# Output of a DFT surrogate for materials that may not exist (not calculations)

[ML-r2SCAN+rVV10] film of Si(100) on CaHCl(001) (remark: this method failed a lab check): interfacial work of separation = 0.29 J/m^2
[ML-r2SCAN+rVV10] film of CuAu(001) on AlP(100) (remark: this method failed a lab check): interfacial work of separation = 2.60 J/m^2
[ML-r2SCAN+rVV10] I41/amd CaCrO4(101) on Pmc21 InGaN2(100) [wurtzite (11-20)] (remark: this method failed a lab check): interfacial work of separation = 0.93 J/m^2
[ML-r2SCAN+rVV10] film of LaMg(110) on Ti5Si3(10-10) (remark: this method failed a lab check): interfacial work of separation = 2.63 J/m^2